Surrogate-model predictions

At the ML-predicted r2SCAN+rVV10 level, the rhombohedral Ti8C5(0001)/cubic ZrO2(111) interface (remark: this method failed a lab check: work of separation) shows a work of separation of 3.84 J/m². According to ML-predicted r2SCAN+rVV10, the orthorhombic BaPd(010)/cubic RuSi(110) interface (remark: this method failed a lab check: work of separation) has a work of separation of 2.03 J/m². According to ML-predicted r2SCAN+rVV10, the tetragonal ZnGa2Te4(100)/monoclinic GaTe(20-1) interface has a work of separation of 0.19 J/m². According to ML-predicted r2SCAN+rVV10, the cubic YPt2(110)/orthorhombic NiGe(001) interface has a work of separation of 2.91 J/m². According to ML-predicted r2SCAN+rVV10, the rhombohedral Y2C(0001)/orthorhombic SrCaGe(001) interface (remark: this method failed a lab check: work of separation) has a work of separation of 1.19 J/m². At the ML-predicted r2SCAN+rVV10 level, Cmcm TiSi2(001) on I4/mmm TiH2(101) shows a work of separation of 2.27 J/m². According to ML-predicted r2SCAN+rVV10, the cubic K2PdCl6(100)/cubic RuSi(100) interface has a work of separation of 1 J/m². At the ML-predicted r2SCAN+rVV10 level, the hexagonal Mg(10-11)/cubic Rb2Te(111) interface (remark: this method failed a lab check: work of separation) shows a work of separation of 0.28 J/m². According to ML-predicted r2SCAN+rVV10, Fm-3m Au(111) on R3m NiS(11-20) has a work of separation of 1.23 J/m². According to ML-predicted r2SCAN+rVV10, P213 CoSi(100) on Im-3m Ir3Ge7(100) has a work of separation of 2.55 J/m². At the ML-predicted r2SCAN+rVV10 level, the cubic RhSi(111)/GaSe(0001) [P-6m2] interface (remark: this method failed a lab check: work of separation) shows a work of separation of 1.28 J/m². According to ML-predicted r2SCAN+rVV10, P-31m Ta2N(10-10) on Fm-3m Ag(100) has a work of separation of 2.41 J/m². At the ML-predicted r2SCAN+rVV10 level, Pm-3m HoTl(111) on P63/mmc Ti(10-10) shows a work of separation of 2.95 J/m². According to ML-predicted r2SCAN+rVV10, Fe(110) on a rock salt-type KCl(110) substrate (remark: this method failed a lab check: a work of adhesion's change between two substrates) has a work of separation of 0.63 J/m². At the ML-predicted r2SCAN+rVV10 level, Pbcn AlTaO4(010) on Pnma TlAgTe(001) shows a work of separation of 0.67 J/m². At the ML-predicted r2SCAN+rVV10 level, the cubic K3OI(100)/cubic RbBr(100) interface shows a work of separation of 0.33 J/m².